These calculated values have been blurred a little, so none is exact

{"formula": "zircon-type HfSiO4", "case": "B on Si's site next to Si on Hf's site", "xc": "approximate HSE06", "transition level above valence band (0/-1) [eV]": 1.34}
{"formula": "zinc-blende SiGe", "sg": "F-43m", "case": "V_Si defect and substitutional B on the Ge site on neighbouring sites, an ordered alloy", "xc": "approximate HSE06", "energy lowering upon pairing, B_Ge(-1) + v_Si(+1) + h⁺ → B_Ge–v_Si(+1) [eV]": 0.58}
{"formula": "crystalline InGaZnO4, with Ga and Zn ordered in rows", "case": "complex of substitutional Sn on the Ga site and an extra H atom between lattice sites at nearest-neighbour separation", "xc": "approximate HSE06", "binding energy (Fermi level at mid-gap) [eV]": -0.57}
{"formula": "B1 MgO", "case": "Sc_Mg substitutional defect paired with the Al-on-Mg substitution at nearest-neighbour distance", "xc": "approximate HSE06", "fixed-charge binding energy for Al_Mg(+1) + Sc_Mg(0) → Al_Mg–Sc_Mg(+1) [eV]": -0.25}
{"formula": "monoclinic HfO2", "case": "Li atom at an interstitial site beside Ti at a Hf site", "xc": "approximate HSE06", "neutral complex dissociation energy [eV]": 2.5}
{"formula": "monoclinic ZrO2", "case": "aluminum on the zirconium site paired with an Al_Zr substitution", "xc": "approximate HSE06", "remark": "the host may rearrange around Al_Zr–Al_Zr(+1); a lower state of Al_Zr–Al_Zr(+1) may be missing; the host may rearrange around Al_Zr(+1)", "binding energy at E_F = the host's own trapped hole's level [eV]": 1.95}
{"formula": "α-quartz SiO2", "sg": "P3221", "case": "Si vacancy beside a Ge_Si substitution", "xc": "approximate HSE06", "remark": "Ge_Si–v_Si(-2) can rearrange into a lower defect; Ge_Si–v_Si(-2) may not be converged; Ge_Si–v_Si(-4) has rearranged away from the named sites; Ge_Si–v_Si(-4) may not be converged; Ge_Si–v_Si can rearrange into a lower defect", "-2/-4 thermodynamic level below the CBM [eV]": 2.51}
{"formula": "cubic Sc2O3", "sg": "Ia-3", "case": "complex of nitrogen at an oxygen site and a H_i interstitial", "xc": "approximate HSE06", "0/-2 ionization level above the VBM [eV]": 4.37}
{"formula": "CuAu-I ordered InGaAs2", "sg": "P-4m2", "case": "Te on As's site next to a vacancy of In, an ordered alloy", "xc": "approximate HSE06", "remark": "v_In can rearrange into a lower defect", "binding energy (positive if they attract) (Fermi level at the conduction band's bottom) [eV]": 1.28}
{"formula": "zinc-blende ZnSe", "case": "complex of a Li_Zn substitution and lithium at a zinc site", "xc": "approximate HSE06", "pair binding energy (Li_Zn(-1) + Li_Zn(-1) + 2 h⁺ → Li_Zn–Li_Zn(0)) [eV]": 0.93}
{"formula": "4H-SiC", "sg": "P63mc", "case": "first-neighbour pair formed by one H atom in an interstitial position and Cl at a site normally held by C", "xc": "approximate HSE06", "remark": "Cl_C–H_i(+4) may not be converged", "charge-conserving binding energy for Cl_C(+3) + H_i(+1) → Cl_C–H_i(+4) [eV]": -0.61}
{"formula": "wurtzite GaN", "case": "Sc_Ga-V_Ga pair", "xc": "approximate HSE06", "remark": "Sc_Ga–v_Ga can rearrange into a lower defect", "transition level above valence band (-1/-2) [eV]": 1.52}
{"formula": "cuprite Cu2O", "case": "Cl_O-H_i pair", "xc": "approximate HSE06", "ε(+2/+1) − E_V [eV]": -0.01}
{"formula": "zinc-blende AlAs", "case": "C on As's site next to O on As's site", "xc": "approximate HSE06", "binding energy (positive if they attract) (C_As(-1) + O_As(-1) → C_As–O_As(-2)) [eV]": -0.14}
{"formula": "cubic BAs", "case": "C replacing an As atom next to a vacant B site", "xc": "approximate HSE06", "binding energy (positive if they attract) (C_As(-1) + v_B(0) → C_As–v_B(-1)) [eV]": 0.36}
{"formula": "HfZrO4", "sg": "Pc", "case": "one Ti atom in place of a host Hf atom directly beside one Y atom in place of a host Hf atom, an ordered alloy", "xc": "approximate HSE06", "energy lowering upon pairing, Ti_Hf(0) + Y_Hf(-1) → Ti_Hf–Y_Hf(-1) [eV]": 0.05}
{"formula": "fluorite CaF2", "case": "La on Ca's site next to La on Ca's site", "xc": "approximate HSE06", "remark": "the host may rearrange around La_Ca–La_Ca(-1); the host may rearrange around La_Ca–La_Ca(-2)", "-1/-2 thermodynamic level (from VBM) [eV]": 9.29}
{"formula": "α-Al2O3", "case": "first-neighbour pair formed by Hf occupying one Al site and the O interstitial", "xc": "approximate HSE06", "remark": "the host may rearrange around Hf_Al–O_i(-2)", "-1/-2 level relative to the VBM [eV]": 7.98}
{"formula": "LaAlO3", "sg": "R-3c", "case": "P_int carrying total charge +5, rhombohedral", "xc": "approximate HSE06", "remark": "r2SCAN's barrier changed by +0.54 eV from the smaller supercell to the larger, so it may not be converged in the cell's size", "migration barrier (in all three dimensions) [eV]": 1.15}
{"formula": "ZnO", "sg": "P63mc", "case": "Al on the Zn site paired with a Zn vacancy in charge state -1, wurtzite", "xc": "approximate r2SCAN", "energy barrier for diffusion (excluding formation) (within the (0 0 1) plane) [eV]": 1.34}
{"formula": "zinc-blende InP", "case": "Si on In's site next to a vacancy of In", "xc": "approximate HSE06", "remark": "Si_In–v_In can rearrange into a lower defect; v_In(0) can rearrange into a lower defect; the host may rearrange around v_In(0); v_In can rearrange into a lower defect", "binding energy with pair and constituents neutral [eV]": 1.53}
{"formula": "wurtzite BeO", "case": "mobile interstitial Ta with charge +2, unpaired electrons: 1", "xc": "approximate r2SCAN", "kinetic barrier to long-range diffusion (within the (0 0 1) plane) [eV]": 1.6}
{"formula": "zircon, ZrSiO4", "case": "interstitial H atom immediately neighbouring an empty O lattice site", "xc": "approximate HSE06", "binding energy for v_O(-1) + H_i(-1) → v_O–H_i(-2) [eV]": 1.05}
{"formula": "Si2N2O", "sg": "Cmc21", "case": "N on O's site next to interstitial H", "xc": "approximate HSE06", "energy lowering upon pairing, N_O(-1) + H_i(-1) → N_O–H_i(-2) [eV]": -0.57}